A fitted model's guesses for real and hypothetical materials (not first-principles results):

formula & space group & method & Debye temperature [K] \\
\hline
AlCl3 & R-3c, #167 & ML-r²SCAN & 321 \\
Ra$_{2}$Ru$_{2}$O$_{7}$ & Fd$\bar{3}$m, no. 227 & ML-r²SCAN & 402 \\